{"compound": "NiTaAs₂", "space_group": "No. 62", "system": "(102) facet", "method": "ML-RPBE", "ΔE_ads(CO) at the RPBE level [eV]": -1.21}
{"compound": "CaSn2Pd4Au4", "space_group": "P21/m", "method": "ML-r2SCAN meta-GGA", "ρ(300 K) [micro-ohm cm]": 23.1}
{"compound": "melt-quenched amorphous HfZrAlON (29.5 at.% Hf, 6.6 at.% Zr, 2.7 at.% Al, 30.6 at.% O and 30.6 at.% N)", "method": "ML-r2SCAN with HSE06's shift", "remark": "a learned potential made the glass; this method failed a lab check", "predicted Tauc optical gap [eV]": 3.18}
{"compound": "Cd₃Si₃Ag₆Te₂Se₉S", "space_group": "No. 5", "system": "Si(Te) center", "method": "an ML model of the study of a defect (r2SCAN, against HSE06's band edges)", "remark": "further charges may be stable", "E_f(defect) at EF = (EV + EC)/2 for the most favorable chemical potentials [eV]": 2.56}
{"compound": "Fe4ZnSi3", "space_group": "Im-3m", "method": "ML-r2SCAN meta-GGA", "E_f [eV per atom]": -0.15}
{"compound": "BiSnO2F", "space_group": "P21/m", "system": "F vacancy", "method": "ML-DD-RSH-CAM", "remark": "further charges may be stable", "(0/1-) CTL above the VBM [eV]": 2.97}
{"compound": "C₁₂H₁₈CdN₁₀O₁₀P₂", "space_group": "No. 2", "method": "ML-r2SCAN+rVV10", "predicted energy band gap [eV]": 3.37}
{"compound": "junction between cadmium sulfide and AlAs₀.₈₁₂₅P₀.₁₈₇₅ grown on In₀.₃₇₅Ga₀.₆₂₅As(110)", "method": "ML-HSE06+SOC", "remark": "this method failed a lab check", "valence band step from the second layer to the first layer [eV]": -1.06}
{"compound": "TaCu₃TeSe₃", "space_group": "No. 160", "system": "interstitial Cu (Cuᵢ) diffusion, ion charge: 1, path: the easiest", "method": "ML-HSE06 on a learned potential's paths", "migration barrier Em [eV]": 0.24}
{"compound": "CuSc₃As₂", "space_group": "No. 63", "method": "ML-r2SCAN meta-GGA", "E_f [eV per atom]": -1.13}
{"compound": "amorphous SiO₂/HfO₂ with a mixed-oxide dipole layer (75% Ba, 25% Gd)", "method": "ML-r2SCAN meta-GGA", "remark": "a learned potential made the glass; this method failed a lab check; the HfO2 is largely crystalline", "ΔVT [V]": -1.159}
{"compound": "melt-quenched amorphous tellurium silicon boron oxide (Te₀.₃₈Si₀.₃₇B₀.₂₅O₁.₈₇₅)", "method": "ML-r2SCAN meta-GGA", "remark": "a learned potential made the glass", "εs": 8.6}